Surrogate-model predictions for real and hypothetical materials (not calculations)

ML-r²SCAN+U predicts that a neutral Cr vacancy in ZnCrP2O7 (P21/c) (Cr-rich) has an E_f of 1.7 eV.
ML-r2SCAN predicts that LiMg21In2Rh14 (P63/mmc) has a rigidity modulus of 40 GPa.
ML-r2SCAN predicts that NiMgCr4O8 (F-43m) has an electron effective mass m* of 5 mₑ.
ML-RPBE predicts that the (10-14) face of AsC2Sc4 (#166) has an energy of oxygen adsorption with the revised Perdew–Burke–Ernzerhof (RPBE) functional of -2.7 eV.